Surrogate-model predictions

bismuth (0001)/RbYS2 (10-14) stack; ML-estimated r2SCAN+rVV10 (remark: this method failed a lab check: work of separation); ideal work of separation (W_sep): 0.32 J/m^2
Os(0001) on Al2O3(11−20) (corundum structure); ML-estimated r2SCAN+rVV10 (remark: this method failed a lab check: a work of adhesion's change between two substrates); separation work: 1.51 J/m^2
beryllium telluride (110)/RbLuS2 (0001) stack; ML-estimated r2SCAN+rVV10; ideal work of separation (W_sep): 0.21 J/m^2
R-3m HgIn(10-14) on Pmc21 InGaN2(100) [wurtzite (11-20)]; ML-estimated r2SCAN+rVV10 (remark: this method failed a lab check: work of separation); ideal work of separation (W_sep): 1.5 J/m^2
Pd13Te3 (100)/platinum manganese (001) stack; ML-estimated r2SCAN+rVV10; ideal work of separation (W_sep): 3.62 J/m^2
sodium (110)/beryllium oxide (11−20) (wurtzite structure); ML-estimated r2SCAN+rVV10 (remark: this method failed a lab check: a work of adhesion's change between two substrates); separation work: 0.35 J/m^2
P6/mmm BaAg5(0001) on R-3c TeO3(10-11); ML-estimated r2SCAN+rVV10 (remark: this method failed a lab check: work of separation); ideal work of separation (W_sep): 3.06 J/m^2
BaAg2 (121)/gallium antimonide (100) stack; ML-estimated r2SCAN+rVV10 (remark: this method failed a lab check: work of separation); ideal work of separation (W_sep): 1.25 J/m^2
ditantalum boride (101)/palladium (100) stack; ML-estimated r2SCAN+rVV10; ideal work of separation (W_sep): 5.34 J/m^2
Ni3Ge (110)/cadmium bromide (0001) stack; ML-estimated r2SCAN+rVV10 (remark: this method failed a lab check: work of separation); ideal work of separation (W_sep): 0.85 J/m^2
holmium (0001)/rubidium sulfide (111) stack; ML-estimated r2SCAN+rVV10 (remark: this method failed a lab check: work of separation); ideal work of separation (W_sep): 0.58 J/m^2
Pm-3m BaMoO3(100) on Fm-3m SrS(100); ML-estimated r2SCAN+rVV10 (remark: this method failed a lab check: work of separation); ideal work of separation (W_sep): 0.85 J/m^2
zirconium tritelluride (10-1)/manganese antimonide (10-10) stack; ML-estimated r2SCAN+rVV10; ideal work of separation (W_sep): 0.95 J/m^2
P4/mmm CoPt(101) on I4/mcm AgAuF4(112); ML-estimated r2SCAN+rVV10 (remark: this method failed a lab check: work of separation); ideal work of separation (W_sep): 1.2 J/m^2
nickel diantimonide (010)/molybdenum (111) stack; ML-estimated r2SCAN+rVV10; ideal work of separation (W_sep): 2.95 J/m^2
P63/mmc Zr2InN(0001) on Pm-3m ScRh3(111); ML-estimated r2SCAN+rVV10; ideal work of separation (W_sep): 4.83 J/m^2
copper (110)/molybdenum trioxide (100) stack; ML-estimated r2SCAN+rVV10 (remark: this method failed a lab check: work of separation); ideal work of separation (W_sep): 1.27 J/m^2
CoPt (001)/LaRh (001) stack; ML-estimated r2SCAN+rVV10; ideal work of separation (W_sep): 3.46 J/m^2
R-3 ZnSnF6(01-12) on R-3m Ba3V2O8(0001); ML-estimated r2SCAN+rVV10; ideal work of separation (W_sep): 0.44 J/m^2
palladium diarsenide (110)/cadmium tin arsenide (110) stack; ML-estimated r2SCAN+rVV10 (remark: this method failed a lab check: work of separation); ideal work of separation (W_sep): 1.22 J/m^2
titanium nitride (001)/tantalum monoboride (111) (CrB structure); ML-estimated r2SCAN+rVV10 (remark: this method has passed no lab check, and failed one on pairs that react); separation work: 2.4 J/m^2
iron (110)/bismuth oxide (010) (bismite structure); ML-estimated r2SCAN+rVV10 (remark: this method failed a lab check: a work of adhesion's change between two substrates); separation work: 1.35 J/m^2
niobium-tin (111)/SrZn2As2 (0001) stack; ML-estimated r2SCAN+rVV10 (remark: this method failed a lab check: work of separation); ideal work of separation (W_sep): 2.61 J/m^2
niobium phosphide (001)/barium trisulfide (001) stack; ML-estimated r2SCAN+rVV10 (remark: this method failed a lab check: work of separation); ideal work of separation (W_sep): 2.84 J/m^2